Machine-learning estimates, not calculations

ML-estimated HSE06 run on cassiterite (SnO2), vacancy on the O site beside Ag on the Sn site finished: association energy for Ag_Sn(-3) + v_O(+2) → Ag_Sn–v_O(-1) = 3.47 eV
surrogate HSE06 run on orthorhombic Si2N2O, magnesium substituting for silicon paired with a missing oxygen atom finished: energy released by the reaction Mg_Si(-1) + v_O(+2) → Mg_Si–v_O(+1) = 3.1 eV
estimated HSE06 run on cubic In2O3, nearest-neighbour configuration of P substituting for In and the Mg-on-In substitution finished: binding energy with pair and constituents neutral = 2.73 eV
ML-estimated HSE06 run on bixbyite Sc2O3, La-on-Sc substitution directly beside a single Ta atom replacing Sc finished: fixed-charge binding energy for La_Sc(0) + Ta_Sc(+2) → La_Sc–Ta_Sc(+2) = 0.16 eV
ML-estimated HSE06 run on tetragonal SrTiO3 (space group I4/mcm), Hf on Sr's site next to Mg on Ti's site finished: reaction energy gain for Hf_Sr(+1) + Mg_Ti(-2) → Hf_Sr–Mg_Ti(-1) = 0.17 eV
ML-estimated HSE06 run on 4H-SiC, Fe_C-Mg_Si pair finished: binding energy (positive if they attract) (Fermi level at the conduction band's bottom) = -0.39 eV
estimated HSE06 run on rock-salt MgO, La on Mg's site next to Li on Mg's site finished: charge-neutral pair binding energy = 6.75 eV
ML-estimated HSE06 run on beta-Ga2O3, N on the O sublattice and the P-on-O substitution side by side finished: binding energy associated with N_O(+1) + P_O(+5) → N_O–P_O(+6) = 0.85 eV
surrogate HSE06 run on α-quartz SiO2, 1NN complex of S substituting for O with the Cr interstitial finished: defect-pair binding energy for S_O(0) + Cr_i(-1) → S_O–Cr_i(-1) = 0.66 eV
ML-HSE06 run on cubic Y2O3, nearest-neighbor pair of silicon on the yttrium site and arsenic in place of one yttrium atom finished: neutral complex dissociation energy = 1.64 eV
ML-predicted HSE06 run on wurtzite GaN, I on N's site next to Na on Ga's site finished: binding energy (positive if they attract) (I_N(+2) + Na_Ga(0) → I_N–Na_Ga(+2)) = 1.81 eV
surrogate HSE06 run on polar orthorhombic HfO2, Ag_Hf substitutional defect with a single Al atom replacing Hf as its nearest neighbour finished: binding energy with pair and constituents neutral = 1.24 eV
ML-predicted HSE06 run on zinc-blende InP (space group F-43m), Ga occupying one P site with a single O atom replacing P as its nearest neighbour finished: binding energy for all-neutral constituents = 1.02 eV
ML-predicted HSE06 run on rutile GeO2, Zn on Ge's site next to a vacancy of Ge finished: charge-conserving binding energy for Zn_Ge(-2) + v_Ge(-4) → Zn_Ge–v_Ge(-6) = -2.18 eV
ML-estimated HSE06 run on rutile TiO2, V_Ti-Cr_i pair finished: binding energy (positive if they attract) (v_Ti(-1) + Cr_i(+3) → v_Ti–Cr_i(+2)) = 1.94 eV
estimated HSE06 run on crystalline InGaZnO4, with Ga and Zn ordered in rows, single Zn vacancy adjacent to a single Zn atom replacing Ga finished: charge-neutral pair binding energy = 1.27 eV